Surrogate-model predictions

Calculations on a defect pair of the Be interstitial and the Cr interstitial (Beᵢ–Crᵢ) in hafnium dioxide [No. 29] with ML-predicted HSE06 (remark: shallow levels aren't counted) yield a (3+/2+) defect level above the top of the valence band of 3.25 eV.